These calculated values have been blurred a little, so none is exact.

Property: transition level above valence band (+4/0); system: the gallium-boron pair (GaSi–BC) in 4H-silicon carbide (remark: B_C–Ga_Si(+4) can rearrange into a lower defect; B_C–Ga_Si(+4) may not be converged; at or just beyond a band edge in HSE06); approximate HSE06 value: -0.73 eV.
What does approximate r2SCAN (VASP, relaxed, force limit: 0.01) give for the shift of the electron barrier of Sn for Ge in plane 2 (site 5, with 3 Ge and 1 Si as neighbours) at a contact of amorphous Ti0.50(Si,Ge)0.50 on Si0.5Ge0.5, wide sample 9? -0.09 eV.
Evaluating the electron barrier from the first layer into the second for the junction between Cd₀.₀₆₂₅Zn₀.₉₃₇₅S and Zn₀.₉₃₇₅Mg₀.₀₆₂₅S₀.₃₁₂₅Se₀.₆₈₇₅, coherently strained to (001)-oriented ZnS₀.₉₃₇₅Te₀.₀₆₂₅ with approximate HSE06 + SOC gives about 0.06 eV.
Here the energy relative to the main interface site (in place of Si, in the first atomic layer of Si) for Ge on (110) Si with Pb substitution for either Ge or Si at the interface (1.59 × 10¹⁴ atoms per square centimeter) is given by approximate r²SCAN as 0.0 eV.
